{"formula": "Fr1 H2 O4 P1", "sg": "No. 4", "xc": "ML-r²SCAN", "highest polar longitudinal frequency [cm-1]": 3019}
{"formula": "As1 Cu2 La1 O6", "sg": "No. 62", "xc": "ML-r²SCAN and HSE06", "highest polar longitudinal frequency [cm-1]": 907}
{"formula": "CoV2O6", "sg": "C2/c", "xc": "ML-r²SCAN", "highest polar longitudinal frequency [cm-1]": 1028}
{"formula": "Bi8 Br8 Cu1 O16 Zn7", "sg": "No. 63", "xc": "ML-r²SCAN", "highest polar longitudinal frequency [cm-1]": 657}